Machine-learning estimates, not calculations

{"compound": "Fm-3m Ir2P(110) on Pm-3m SrTl(111)", "method": "surrogate r²SCAN+rVV10", "ideal work of separation [J m-2]": 2.42}